Machine-learning estimates, not calculations

[ML-HSE06] tetragonal SrTiO3 (space group I4/mcm), C on O's site next to P on Sr's site: binding energy for C_O[0] + P_Sr[+1] → (C_O–P_Sr)[+1] (positive if bound) = 2.05 eV
[ML-estimated HSE06] monoclinic zirconia, pair made of Fe on the Zr site and N on the O site: binding energy for Fermi level at the conduction band minimum (positive if bound) = -0.53 eV
[estimated HSE06] HfZrO4 (HZO) (space group Pc, monoclinic), pair made of Ga on the O site and Ti on the Hf site, modeled as an ordered alloy: binding energy for Ga_O[+3] + Ti_Hf[0] → (Ga_O–Ti_Hf)[+3] (positive if bound) = 1.37 eV
[surrogate HSE06] InGaZnO4 (space group P2/m), La on Zn's site next to interstitial Co, an ordered alloy: binding energy for neutral defects (positive if bound) = -0.32 eV